Approximate values from a learned model for materials that may not exist (not first-principles results)

We ran ML-r²SCAN on the (001) surface of Al5O6(AsO4) [P2/m] and found that its ionization potential (IP) is 7.98 eV. We ran ML-r²SCAN on the PbSe4Sr3 (130) surface [Pmmm, orthorhombic] and found that its ionization potential (IP) is 4.53 eV. When the (100) surface of Sr2LaReO4(PO4)2 [I41/amd] is calculated with ML-r²SCAN, the ionization potential (IP) is 6.97 eV. When the CuFr2S4Sb (100) surface [I-4, tetragonal] is calculated with ML-r²SCAN, the ionization potential (IP) is 4.79 eV. When the Cl14KZr (001) surface [P1, triclinic] is calculated with ML-r2SCAN+rVV10, the ionization potential (IP) is 7.06 eV. When the (11-20) surface of KLiWO4 [P3m1] is calculated with ML-r²SCAN, the ionization potential (IP) is 7.17 eV. We ran ML-r2SCAN+rVV10 on the Ga2SSi (110) surface [I-42d, tetragonal] and found that its ionization potential (IP) is 5.38 eV. When the Mg5S4Se (11-20) surface [R3m, rhombohedral] is calculated with ML-r2SCAN+rVV10, the ionization potential (IP) is 6.27 eV.